According to ML-r2SCAN, the v_Mg⁰ defect in orthorhombic MgCrO₄ (space group Cmcm) (Mg-rich conditions) has a formation energy of 9.86 eV.

At the ML-r2SCAN level, Mn2Au3 (space group P4/m) shows a shear modulus of 40.6 GPa.